Values estimated by a neural network for possibly hypothetical materials (not calculations).

- K3WF8 (space group Cmc21): ML-r²SCAN+U shear modulus 12.2 GPa